Output of a DFT surrogate for possibly hypothetical materials (not calculations):

## NaBaMgAlSiN$_{4}$ [P4$_{2}$, #77]
ML-r2SCAN+rVV10 results
estimated energy gap: 2.67 eV